Surrogate-model predictions

Calculations on a complex of Nb substituting for Zn and a Ga atom at an interstitial site in InGaZnO4 (P2/m) (an ordered alloy) with ML-predicted HSE06 (remark: shallow levels aren't counted) yield a thermodynamic charge transition level (+3/+2) from the valence band of 2.1 eV.

Calculations on a complex of W substituting for Cu and a H_i interstitial in cuprite Cu2O with ML-predicted HSE06 (remark: shallow levels aren't counted) yield a +1/0 level, VBM-referenced of 0.65 eV.

Calculations on the As_Hf-La_Hf complex in o-HfO2 (Pca21) with ML-predicted HSE06 (remark: shallow levels aren't counted) yield an energy of the 0/-2 transition above the valence band top of 3.58 eV.

Calculations on the C monovacancy as a nearest neighbour of the Ba-on-C substitution in 3C-SiC with estimated HSE06 (remark: shallow levels aren't counted) yield a ε(0/-1) − E_V of 1.99 eV.

Calculations on a nearest-neighbor pair of Y in place of one Si atom and As substituting for Si in α-quartz SiO2 with ML-predicted HSE06 (remark: shallow levels aren't counted) yield a ε(0/-2) above the valence band maximum of 5.35 eV.

With ML-estimated HSE06, we obtain for Sn on the Zn sublattice paired with Be substituting for Zn at nearest-neighbour distance in zincite (ZnO) (remark: shallow levels aren't counted) a transition level for +1/0 relative to the VBM of 2.51 eV.

With ML-predicted HSE06, we obtain for the nearest-neighbour pair of the Nb_Ga substitutional defect and one H atom in an interstitial position in zinc-blende GaAs (F-43m) (remark: shallow levels aren't counted) a location of ε(+1/0) above the valence band edge of 0.92 eV.

Calculations on Ca on Ga's site next to Te on N's site in wurtzite GaN with ML-predicted HSE06 (remark: shallow levels aren't counted) yield a +3/+2 ionization level above the VBM of 0.35 eV.

Calculations on Re occupying one Al site adjacent to Si substituting for Al in α-Al2O3 with ML-estimated HSE06 (remark: shallow levels aren't counted) yield a thermodynamic charge transition level (0/-1) from the valence band of 6.5 eV.

Calculations on a nearest-neighbor pair of Sr in place of one B atom and Si on the As site in cubic BAs with ML-estimated HSE06 (remark: shallow levels aren't counted) yield a location of ε(+1/0) above the valence band edge of 0.19 eV.

Calculations on K on the La sublattice next to Al substituting for La in hexagonal La2O3 (P-3m1) with estimated HSE06 (remark: shallow levels aren't counted) yield a +1/0 charge-state transition energy above the VBM of 0.65 eV.

With ML-estimated HSE06, we obtain for a complex of Li on the Ga sublattice and substitutional Cu on the Ga site at nearest-neighbour separation in β-Ga2O3 (C2/m) (remark: shallow levels aren't counted) a transition level above valence band (-3/-4) of 3.78 eV.

Calculations on As on N's site next to interstitial N in wurtzite AlN with ML-predicted HSE06 (remark: shallow levels aren't counted) yield a position of the +3/+2 level above the VBM of 0.95 eV.

With estimated HSE06, we obtain for the nearest-neighbour pair of the Fe_Si substitutional defect and substitutional P on the O site in hafnon, HfSiO4 (remark: shallow levels aren't counted) a 0/-1 level relative to the VBM of 3.4 eV.

With ML-predicted HSE06, we obtain for the N_Si-Cr_i pair in c-Si (remark: shallow levels aren't counted) a transition level above valence band (+1/0) of 0.23 eV.

Calculations on an interstitial vanadium atom complexed with an interstitial Na atom in Ge (germanium) with estimated HSE06 hybrid DFT (remark: shallow levels aren't counted) yield a transition level ε(2+/+) measured from the VBM of 0.36 eV.